Surrogate-model predictions

orthorhombic CrB(111)/face-centered cubic Al(111) stack / ML-predicted r2SCAN+rVV10 / work per unit area to separate the interface into two free surfaces 3.1 J m-2
P21/m HfTe3(001) on I4/mmm Y2BiO2(101) / ML-predicted r2SCAN+rVV10 / work per unit area to separate the interface into two free surfaces 0.8 J m-2
Be(0001) bonded to BaO-terminated BaSnO3(001) (cubic perovskite type) / ML-predicted r2SCAN+rVV10 (remark: this method failed a lab check: a work of adhesion's change between two substrates) / reversible work per unit area to separate the interface into two free surfaces 0.8 J m-2
body-centered cubic Mo(100)/tetragonal Ta3B2(100) stack / ML-predicted r2SCAN+rVV10 / work per unit area to separate the interface into two free surfaces 6.4 J m-2
Ca(001) bonded to Al2O3(100) (β-gallia structure) / ML-predicted r2SCAN+rVV10 (remark: this method failed a lab check: a work of adhesion's change between two substrates) / reversible work per unit area to separate the interface into two free surfaces 0.4 J m-2
Rh(001) bonded to TiSi(110) (FeB type) / ML-predicted r2SCAN+rVV10 (remark: this method has passed no lab check, and failed one on pairs that react) / reversible work per unit area to separate the interface into two free surfaces 4.8 J m-2
orthorhombic CrB(111)/hexagonal ScTe(10-10) stack / ML-predicted r2SCAN+rVV10 / work per unit area to separate the interface into two free surfaces 1.3 J m-2
Pmmn Cu3Al(001) on R-3c Zr3O(0001) / ML-predicted r2SCAN+rVV10 / work per unit area to separate the interface into two free surfaces 3.7 J m-2